Machine-learning estimates, not calculations

Compound  Symmetry  System  Method  Remark  Result
β-Ga2O3  C2/m, No. 12  Zn-Cu pair (Zn_Ga–Cu_i)  surrogate HSE06  -  binding energy of the complex for neutral pair from neutral constituents (energy cost of separating the pair) 3.97 eV
bixbyite In2O3  Ia-3, No. 206  vacancy-C pair (V_O–C_i)  surrogate HSE06  shallow levels aren't counted  ε(+4/+2) − E_v 1.46 eV
HfZrO4  Pc, No. 7  Zn-Cu pair (Zn_Zr–Cu_i), modeled as an ordered alloy  ML-predicted HSE06  -  binding energy of the complex for (Zn_Zr–Cu_i)^{+2} formed from Zn_Zr^{0} + Cu_i^{+2} (energy cost of separating the pair) 1 eV
Y2O3  Ia-3, No. 206  F interstitial migration, bixbyite, q=+1  ML-predicted r2SCAN  -  migration barrier 2.08 eV
monoclinic HfO2  -  Al-O pair (Al_Hf–O_i)  ML-estimated HSE06  shallow levels aren't counted  ε(-1/-3) − E_v 2.78 eV
cubic BAs  -  La-H pair (La_B–H_i)  ML-estimated HSE06  -  binding energy of the complex for (La_B–H_i)^{+1} formed from La_B^{0} + H_i^{+1} (energy cost of separating the pair) 0.77 eV
wurtzite AlN  P63mc  C on Al's site next to interstitial N  estimated HSE06  -  binding energy of the complex for n-type limit, E_F = E_c (energy cost of separating the pair) 1.57 eV
zinc-blende SiGe  F-43m  In on Ge's site next to N on Si's site, an ordered alloy  ML-estimated HSE06  -  binding energy of the complex for neutral pair from neutral constituents (energy cost of separating the pair) 1.66 eV